compound	space group	functional	remark	result
W3Se6La4	C2	ML-G0W0 with spin-orbit coupling	-	estimated energy gap 0.88 eV
Ni(001) on TiO2-ended BaTiO3(001) (cubic perovskite structure)	-	ML-r2SCAN+rVV10	this method failed a lab check	interfacial work of separation 2.09 J m-2